Q: What does ML-r2SCAN+rVV10 give for TlInCl2 (P4/mmm)?
A: The effective mass of a hole (m*h) is 0.321 m₀.

Q: What does ML-r2SCAN+rVV10 give for Fr3InSbAtO4 (P1)?
A: The effective mass of a hole (m*h) is 2.95 m₀.

Task: estimate the ML-DFT (r2SCAN) result for Ba2Sr5Cu7Bi3S15 (P-1).
Answer: effective mass of a hole (m*h) 2.61 m₀

Q: What does ML-r2SCAN+U give for CsRbUBr5Cl (Pm)?
A: The effective mass of a hole (m*h) is 14.4 m₀.

Task: estimate the ML-DFT (r2SCAN) result for BaTm2ZnO5 (Pnma).
Answer: effective mass of a hole (m*h) 1.21 m₀

Q: What does ML-r2SCAN+rVV10 give for Sn4H8N2O5 (Pnma)?
A: The effective mass of a hole (m*h) is 1.71 m₀.

Q: What does ML-HSE06 with spin-orbit coupling where it matters, averaged at 300 K, over all directions give for ordered CuGaSe1.5Te0.5 (C2)?
A: The ⟨mh*⟩ (HSE06) is 0.50 m₀.

Q: What does ML-r2SCAN+rVV10 give for Si17H13BrO2Se (P-1)?
A: The effective mass of a hole (m*h) is 2.49 m₀.